Please note that all values here are machine-learned estimates of the indicated method's results, not actual calculations or measurements. Some random noise has been added.

The ML-estimated r2SCAN+rVV10 data give the work of separation (relaxed separated slabs minus the joined interface, per unit area, with the impurity on its preferred side) for the Bi(0001)/WO3(-101) (monoclinic tungsten trioxide structure) boundary decorated with Cl at a coverage of 1.33 ML (remark: this method failed a lab check: a work of adhesion's change between two substrates) as 0.36 J/m2.
ML-estimated r2SCAN work of separation after relaxation for the Sn(100)/V-ended cubic perovskite-type SrVO3(001) junction incorporating a sheet density of 2.7e14 Mg atoms per cm² (remark: not checked against measurements): about 0.47 J/m2.
Result for Au(111) on HfN(110) (rock salt structure) with B at a coverage of 0.70 ML between them (remark: this method has passed no lab check, and failed one on pairs that react), ML-estimated r2SCAN+rVV10 level, impurity-modified work of separation: 2.32 J/m2.
The predicted work of separation (relaxed separated slabs minus the joined interface, per unit area, with the impurity on its preferred side) for the Ir(111)/Ru-ended RuSi(111) (caesium chloride structure) junction incorporating 13.7 atoms of S per square nanometre (remark: not checked against measurements), using ML-estimated r2SCAN, is 1.75 J/m2.
Turning to the In(101)-on-Nb-ended 211 MAX-type Nb2AlC(0001) interface carrying 2.7 atoms of Si per square nanometre (remark: this method has passed no lab check, and failed one on pairs that react), the ML-estimated r2SCAN+rVV10 work of separation (relaxed separated slabs minus the joined interface, per unit area, with the impurity on its preferred side) amounts to about 2.8 J/m2.
